1. Sc₂RbSiSe₄ in P-3m1, neutral Se vacancy defect, in the selenium-rich limit: ML-HSE06 hybrid DFT defect formation energy 3.38 eV
2. ErMgHg in P-62m: ML-r2SCAN meta-GGA phonon-limited resistivity at 300 K 38.9 μΩ cm
3. CdCaO₂ in Pna2₁, antisite Cd on the Ca sublattice, in the growth environment that most promotes this defect: ML-r2SCAN with HSE06 band edges (remark: further charges may be stable) formation energy with Fermi level in mid gap -0.08 eV
4. Ca₂InSi in P2₁/m, neutral In vacancy defect, in the indium-rich limit: ML-r2SCAN meta-GGA defect formation energy 1.47 eV
5. CoAgS₂ in R-3m, for T = 300 K: ML-r2SCAN+U isotopically pure lattice thermal conductivity 22.6 W/(m K)
6. Cu₂Ga₂TeS₃ in C2, neutral Te vacancy defect, in the tellurium-rich limit: ML-r2SCAN+rVV10 defect formation energy 2.27 eV
7. Bi₃In₅S₁₂ in C2/m, for T = 300 K: ML-r2SCAN+rVV10 isotopically pure lattice thermal conductivity 0.75 W/(m K)
8. crystalline LaN on an a-SiO₂ substrate: ML-r2SCAN meta-GGA (remark: a learned potential made the glass; this method failed a lab check) effective work function 3.20 eV
9. Re(0001)/α-MoB-type MoB(112): ML-r2SCAN+rVV10 (remark: this method failed a lab check) work of separation 5.05 J/m²
10. glassy Si₀.₈₁Al₀.₁₉O₁.₆₃₃N₀.₁₈₁: ML-r2SCAN+rVV10 (remark: a learned potential made the glass) formation energy -2.76 eV/atom
11. Li2VO2Cl in C2/m: ML-r2SCAN+U hole mass 5.0 m_e
12. glassy (SiO₂)₀.₆₅₄(Al₂O₃)₀.₂₈₂(TiO₂)₀.₀₆₄: ML-r2SCAN meta-GGA (remark: a learned potential made the glass) formation energy -3.00 eV/atom
13. SiGe (31.25% Ge)/SiGe (93.75% Ge) heterostructure, (001) orientation, at the in-plane lattice constant of Si₀.₅Ge₀.₅: ML-HSE06+SOC (remark: this method failed a lab check) hole barrier from the first layer into the second -0.58 eV
14. Ca₄Nb₂O₉ in P6₃/m: ML-r2SCAN meta-GGA mean linear thermal expansion at 300 K 9.7 ppm/K
15. CaHfGa in Pnma, migration of the Ga interstitial, path: the easiest: ML-r2SCAN on a learned potential's paths migration barrier 0.64 eV
16. CaCo₂Si in R-3m: ML-r2SCAN meta-GGA energy of formation -0.30 eV/atom